Machine-learning estimates, not calculations

{"compound": "hexagonal LaCu2(10-11)/orthorhombic Bi2TeO5(100)", "method": "ML-r2SCAN+rVV10", "remark": "this method failed a lab check: work of separation", "work of separation per unit area [J m⁻²]": 1.23}
{"compound": "cubic Ta(100)/rhombohedral HgIn(01-12)", "method": "ML-r2SCAN+rVV10", "work of separation per unit area [J m⁻²]": 2.62}